Predictions of a model fitted to DFT for known or invented materials

When Zr4Co3 (R-3) is calculated with ML-r2SCAN meta-GGA, the degree of spin polarization of the current is 14 %. We ran ML-r2SCAN meta-GGA on Ni$_{14}$VW (No. 123) and found that its degree of spin polarization of the current is 13 %. When Co$_3$Au$_6$Eu$_2$ (No. 167) is calculated with ML-r2SCAN meta-GGA, the degree of spin polarization of the current is 4 %. When Mg$_{23}$Ce$_6$Ge (No. 225) is calculated with ML-r2SCAN meta-GGA, the degree of spin polarization of the current is -9 %.